Neural-network predictions for real and hypothetical materials (not calculations):

ML-HSE06 hybrid DFT gives Ca2Zn(PSe4)2·2H2O (P-1) a predicted band gap Eg of 2.9 eV.

ML-GW (G₀W₀@r2SCAN) predicts that CaDy4Se6O (F-43m) (remark: 4f levels left out) has a predicted band gap Eg of 3.4 eV.

ML-HSE06 hybrid DFT gives K2In2BiSb (Cm) a predicted band gap Eg of 0.2 eV.

ML-HSE06 hybrid DFT predicts that SrZnAsF (P4/nmm) has a predicted band gap Eg of 1.5 eV.

ML-HSE06 hybrid DFT predicts that GeCr2O2(AsO4)2 (P1) has a predicted band gap Eg of 2.2 eV.

ML-HSE06+D3 gives ZnH2 (Ibam) a predicted band gap Eg of 4.1 eV.

ML-HSE06 hybrid DFT gives Rb3Mn2I2Br5 (I4/mmm) a predicted band gap Eg of 4.3 eV.

ML-HSE06 hybrid DFT predicts that SnRuTe (P21/c) has a predicted band gap Eg of 0.4 eV.

ML-HSE06 hybrid DFT gives KNi3(NO3)4 (R32) a predicted band gap Eg of 0.2 eV.

ML-HSE06 hybrid DFT predicts that ReIF3 (P-1) has a predicted band gap Eg of 1.9 eV.

ML-DD-r2SCANH with spin-orbit coupling gives Mg2SnGeN4 (Pmn21) a predicted band gap Eg of 3.3 eV.

ML-GW (G₀W₀@r2SCAN) gives MgTiN2 (I41/amd) a predicted band gap Eg of 0.9 eV.

ML-HSE06 hybrid DFT predicts that LaCO2N5 (P21/c) has a predicted band gap Eg of 4.7 eV.

ML-HSE06 hybrid DFT predicts that Cs3AlF6 (Fm-3m) has a predicted band gap Eg of 8.5 eV.

an ML model of an optimally tuned hybrid with spin-orbit coupling gives Al2TeSr (P3m1) a predicted band gap Eg of 0.6 eV.

ML-HSE06 hybrid DFT gives Na2O3 (Cmmm) a predicted band gap Eg of 2.1 eV.